{"compound": "Nb3Au on ZnO(000-1)", "method": "ML-r²SCAN with HSE06 band edges", "remark": "this method failed a lab check", "electron barrier height [eV]": 0.19}
{"compound": "Zn₃Mo₂O₉(10-2) with a SnS₂(0001) overlayer, fit 2", "method": "ML-r²SCAN+rVV10", "remark": "this method failed a lab check", "interfacial work of separation [J/m^2]": 0.27}
{"compound": "Al₁₄Si₃N₁₈", "space_group": "P3m1, no. 156", "method": "ML-r2SCAN", "bulk modulus B [GPa]": 214}
{"compound": "Mg₂Fe₃GeSi₂N₈ (001)", "space_group": "P-4, no. 81", "method": "ML-PBEsol", "specific surface energy [J/m^2]": 1.91}
{"compound": "Am₂Mo₃O₁₂", "space_group": "P2₁/c, no. 14", "method": "ML-HSE06", "high-frequency dielectric constant": 3.77}
{"compound": "TaPt₅Ga₂", "space_group": "I4/mmm, no. 139", "method": "ML-r2SCAN", "bulk modulus B [GPa]": 227}
{"compound": "Zr₂Cu₂Au", "space_group": "P4/mbm, no. 127", "method": "ML-r2SCAN", "predicted energy band gap [eV]": 0.00}
{"compound": "Zr3N4", "space_group": "Pnma", "system": "Nb on N's site", "method": "ML-r²SCAN with HSE06 band edges", "remark": "further charges may be stable", "charge-state transition level (+/0) referenced to the VBM [eV]": 1.83}
{"compound": "Ba3SrS", "space_group": "Pm-3m", "method": "ML-r²SCAN+rVV10", "bulk modulus B [GPa]": 16.5}
{"compound": "TaWN₂ (10-10)", "space_group": "P3m1, no. 156", "method": "ML-r2SCAN", "specific surface energy [J/m^2]": 2.50}
{"compound": "RbNaHgSnTe₄ (100)", "space_group": "I-4, no. 82", "system": "from the bulk band edges", "method": "ML-r²SCAN+rVV10", "IP [eV]": 5.49}
{"compound": "In₈As₇P", "space_group": "F-43m, no. 216", "method": "ML-r2SCAN", "remark": "without LO-TO splitting", "maximum zone-center phonon frequency (no LO-TO splitting) [cm^-1]": 280}